Rough figures, taken from calculations and perturbed at random

## wurtzite AlN (space group P63mc), nearest-neighbour pair of a single Ca atom replacing Al and the Ge_Al substitutional defect
approximate HSE06 results
(+1/0) level measured from the valence band maximum: 0.21 eV

## α-quartz SiO2, nearest-neighbor pair of a vacant oxygen site and a Mg_Si substitution
approximate HSE06 results
remark: the host may rearrange around Mg_Si–v_O(+2); a lower state of Mg_Si–v_O(+2) may be missing; Mg_Si–v_O(+2) may not be converged
transition level above valence band (+2/+1): 0.94 eV

## monoclinic HfO2 (space group P21/c), Mg substituting for Hf and the V_O defect side by side
approximate HSE06 results
remark: the host may rearrange around Mg_Hf–v_O(+2)
location of ε(+2/0) above the valence band edge: 0.86 eV

## wurtzite GaN, substitutional fluorine on the nitrogen sublattice beside cadmium on the gallium site
approximate HSE06 results
neutral binding energy: 2.54 eV